Machine-learning estimates, not calculations

| Formula | Space group | System | Method | Remark | Result |
|---|---|---|---|---|---|
| monoclinic hafnium dioxide | - | C_Hf–Lu_Hf pair | ML-hybrid DFT (HSE06) | shallow levels aren't counted | (+2/+1) charge transition level below the CBM 5.15 eV |
| 4H-silicon carbide | P63mc, hexagonal | Bi_C–Va_C pair | ML-predicted hybrid DFT (HSE06) | - | association energy (Fermi energy at the valence band edge, isolated defects minus complex) 0.66 eV |